| Formula | Space group | System | Method | E_vac − E_F [eV] |
|---|---|---|---|---|
| Co6Si | R-3m | (10-11) surface | ML-DFT-r2SCAN | 4.50 |